## Ti (0001) contact to monolayer ZrNCl
ML-r²SCAN+rVV10 results
work of adhesion W_adh for rigid separation: 1.57 J m-2

## Ga (010) contact to monolayer arsenene
ML-r²SCAN+rVV10 results
work of adhesion W_adh for rigid separation: 0.92 J m-2

## Sc (0001) contact to monolayer BiOBr
ML-r²SCAN+rVV10 results
work of adhesion W_adh for rigid separation: 1.64 J m-2

## ZrN (100) contact to monolayer MoTe2
ML-r²SCAN+rVV10 results
work of adhesion W_adh for rigid separation: 1.23 J m-2

## TiS2 contact to monolayer phosphorene
ML-r²SCAN+rVV10 results
work of adhesion W_adh for rigid separation: 0.31 J m-2

## monolayer MoSe2 on NiAl(110)
ML-r²SCAN+rVV10 results
work of adhesion W_adh for rigid separation: 0.74 J m-2

## PdBi2 contact to monolayer GeS
ML-r²SCAN+rVV10 results
work of adhesion W_adh for rigid separation: 0.40 J m-2

## monolayer PtTe2 on Sn(101)
ML-r²SCAN+rVV10 results
work of adhesion W_adh for rigid separation: 0.53 J m-2

## monolayer MoSSe (S side down) on Cd(0001)
ML-r²SCAN+rVV10 results
work of adhesion W_adh for rigid separation: 0.51 J m-2

## Co (0001) contact to monolayer SnSe
ML-r²SCAN+rVV10 results
work of adhesion W_adh for rigid separation: 2.30 J m-2

## Ru (10-10) contact to monolayer MoS2
ML-r²SCAN+rVV10 results
work of adhesion W_adh for rigid separation: 1.84 J m-2

## monolayer GaS on Ti2CCl2
ML-r²SCAN+rVV10 results
work of adhesion W_adh for rigid separation: 0.23 J m-2